Estimates, from a fitted model

# ML-estimated Debye characteristic temperature [K]; ML-estimated elastic modulus [GPa]; ML-estimated highest Raman-active frequency [THz]; ML-estimated volume per atom [Å³ per atom]; ML-estimated thermal conductivity [W/m·K]
magnesium gallium silver selenide Mg4Ga7Ag3Se16: 228 52 9.05 24.8 1.11
Eu1 H2 Mg1 Na1 O7 P2: 441 100 51.8 11.58 1.89
La-Mn-Au compound La2MnAu9: 169 85 5.23 19.77 14.9
cubic Ti-Ni compound TiNi2 (space group Fd-3m, No. 227): 444 235 10.7 12.40 12.8
P1 Ru2 Ti1: 443 299 10.3 13.24 18.3
Al4 Ge3 O22 Yb8: 492 232 23.7 11.17 4.15
La6CO12: 363 118 34.3 15.66 2.13
B1 N1 V2: 883 489 23.7 8.97 49.2
strontium tin arsenide SrSnAs: 216 59 6.22 29.6 11.1
NiTe1.5Se0.5: 224 68 7.11 21.2 16.7
lithium platinum selenide Li2PtSe2: 208 42.8 9.98 18.56 2.00
Ti-Fe compound Ti0.94Fe0.06: 345 97 8.10 17.01 12.9
B10 Co29 Ge4 Tm3: 453 235 17.7 10.73 6.5
Sc-Mn compound Sc0.1Mn0.9: 437 180 9.88 13.44 7.4
strontium aluminum gallium germanide SrAl0.52Ga0.48Ge: 281 86 10.1 25.0 11.9
Cl1 In1 O1: 242 56 18.0 19.05 6.3